{"formula": "EuLa2O4", "sg": "Fd-3m", "xc": "ML-r²SCAN", "bulk modulus [GPa]": 102}
{"formula": "Sr2AuGa2", "sg": "C2/m, #12", "xc": "ML-r²SCAN", "elastic shear modulus [GPa]": 20.8}
{"formula": "Ag2In2Te3S", "sg": "C2, #5", "case": "magnesium-for-indium substitution", "xc": "ML-DD-RSH-CAM", "remark": "further charges may be stable", "(0/-1) acceptor level above the valence band [eV]": 0.02}
{"formula": "Si0.7Al0.17Ta0.13OxNy glass (N/(N+O) = 0.09)", "xc": "ML-r²SCAN", "remark": "a learned potential made the glass", "formation energy E_f [eV/atom]": -2.72}